Neural-network predictions for known or invented materials (not simulated directly):

We ran ML-r2SCAN+rVV10 with HSE06 band edges on a film of CuAu(101) on X1 oxyorthosilicate-structured La₂SiO₅(1̄01) and found that its electron Schottky barrier is 3.18 eV.
We ran ML-r2SCAN with HSE06 band edges on Ge vacancy in BaZn2Ge2O7 (space group Cmcm) (in the growth that favours it most) (remark: further charges may be stable) and found that its formation energy (EF = Eg/2) is 5.27 eV.
We ran ML-r2SCAN on the (310) surface of La5GeS4 (space group I4/m) and found that its WF is 2.38 eV.
We ran ML-r2SCAN on ZnAl₂TiN₄ (space group Pmn2₁) and found that its shear modulus is 92 GPa.
We ran ML-RPBE on the (201) surface of Zr3N (space group C2221) and found that its DFT-RPBE adsorption energy E_ads of S is -3.71 eV.
When a film of Hf(0001) on wurtzite-structured AlN(101̄0) is calculated with ML-r2SCAN+rVV10 with HSE06 band edges, the electron Schottky barrier is 2.50 eV.
When the (0001) facet of ordered NiIn₀.₅Ga₀.₅ (space group P6̄m2) is calculated with ML-r2SCAN, the WF is 4.17 eV.
We ran ML-r2SCAN on MnAlB₄ (space group Pbam) and found that its plasma energy ħω_p is 2.59 eV.
We ran ML-r2SCAN on the (110) facet of Ba₂Sr₃Sn₃N₂ (space group P4/mmm) and found that its γ_surf is 0.53 J/m^2.
We ran ML-r2SCAN+rVV10 on amorphous Ti70Ca30 oxynitride with 37% N (remark: a learned potential made the glass) and found that its density ρ is 3.73 g/cm³.
We ran ML-r2SCAN+rVV10 with HSE06 band edges on C2/m Nb2Se(100) on Ia-3 AgSbF6(110) (remark: this method failed a lab check) and found that its electron Schottky barrier is 0.38 eV.
When Y₆InSe₅ (space group C2/m) is calculated with ML-r2SCAN+rVV10, the bulk modulus B is 77 GPa.